Surrogate-model predictions

With ML-estimated HSE06, we obtain for interstitial Co next to interstitial Co in c-Si a reaction energy gain for Co_i(+1) + Co_i(+1) → Co_i–Co_i(+2) of -0.26 eV.